formula  functional  remark  valence band offset of the first layer with respect to the second layer [eV]
β-In0.25Al0.75GaO3/β-Al1.5In0.25Ga0.25O3 heterojunction on a (001) β-In0.5Ga1.5O3 substrate  an ML model of a dielectric-dependent hybrid + SOC  this method failed a lab check  0.3